Surrogate-model predictions

ferroelectric orthorhombic hafnium dioxide, bromine-for-oxygen substitution neighboring a native hafnium interstitial; surrogate HSE06 (remark: shallow levels aren't counted); transition level above valence band (-3/-4): 5.99 eV
4H-carborundum in P63mc, no. 186, scandium-for-silicon substitution neighboring the nitrogen interstitial; ML-predicted HSE06; binding energy (positive if they attract) (Fermi level at the conduction band's bottom): 0.16 eV